Estimated by a model fitted to DFT

* P4/mmm MnAl(201) on Pm-3m TbZn(110): ML-estimated r2SCAN+rVV10 work of separation 2.69 J/m²
* L12 NbRh₃(110)/chalcopyrite CaGeN₂(110) stack: ML-estimated r2SCAN+rVV10 (remark: this method failed a lab check: work of separation) work of separation 3.03 J/m²
* rhombohedral TiNb₃O₆(101̄1)/cubic PbTiO₃(110) stack: ML-estimated r2SCAN+rVV10 work of separation 1.78 J/m²
* face-centered cubic Pt(111)/P-AuBr(001) stack: ML-estimated r2SCAN+rVV10 (remark: this method failed a lab check: work of separation) work of separation 0.65 J/m²
* cubic Fe(110)/tetragonal CuAl₂(211) stack: ML-estimated r2SCAN+rVV10 work of separation 4.1 J/m²
* orthorhombic Ba₂ZnAs₂(010)/β-Zr₂N₂S(0001) stack: ML-estimated r2SCAN+rVV10 work of separation 0.9 J/m²
* Cmcm LaRh(001) on I4/mcm W2B(001): ML-estimated r2SCAN+rVV10 work of separation 3.32 J/m²
* cubic Ca₃SnO(110)/trigonal BeF₂(101̄1) stack: ML-estimated r2SCAN+rVV10 work of separation 1.24 J/m²